Machine-learning estimates, not calculations

At the surrogate HSE06 level, one Y atom in place of a host Hf atom and the Fe_Hf substitutional defect side by side in monoclinic HfO2 shows a complex binding energy for total charge 0 of 0.46 eV. According to ML-HSE06, La on the W site paired with S substituting for Se in bulk 2H-WSe2 has a binding energy (positive if they attract) (La_W(-2) + S_Se(0) → La_W–S_Se(-2)) of 0.25 eV. At the ML-DFT-HSE06 level, a Si-on-Ga substitution paired with a vanadium interstitial defect in CuAu-type GaInAs2 (alloy with ordered site occupancy) shows a binding energy (positive if they attract) (Si_Ga(+1) + vanadium_i(+1) → Si_Ga–vanadium_i(+2)) of -0.18 eV. At the ML-predicted HSE06 level, a nearest-neighbor pair of interstitial Cr and substitutional C on the O sublattice in monoclinic ZrO2 (P21/c) shows a binding energy (positive if they attract) (C_O(-2) + Cr_i(0) → C_O–Cr_i(-2)) of 0.79 eV. According to estimated HSE06, the Mg_Al-N_As pair in zinc-blende AlAs has a E_B (neutral) of 0.71 eV. At the ML-estimated HSE06 level, Cu at a Si site next to substitutional Sn on the Si sublattice in alpha-quartz SiO2 (P3221) shows a binding energy (attraction positive) for Cu_Si(-3) + Sn_Si(0) → Cu_Si–Sn_Si(-3) of 0.35 eV. At the ML-estimated HSE06 level, a complex of one Sn atom in place of a host Al atom and one Nb atom in place of a host Al atom at nearest-neighbour separation in alpha-Al2O3 shows a binding energy (positive if they attract) (Nb_Al(0) + Sn_Al(0) → Nb_Al–Sn_Al(0)) of 0.89 eV. According to surrogate HSE06, a single Sc atom replacing Mg and Cu at a site normally held by Mg on neighbouring sites in MgO (Fm-3m) has a binding energy (positive if they attract) (Cu_Mg(0) + Sc_Mg(+1) → Cu_Mg–Sc_Mg(+1)) of 0.12 eV.